Machine-learning estimates, not calculations

ML-predicted HSE06 run on θ-Al2O3, Cd_Al-Na_Al pair (remark: shallow levels aren't counted) finished: charge transition level (+1/0) below the conduction band minimum = 5.97 eV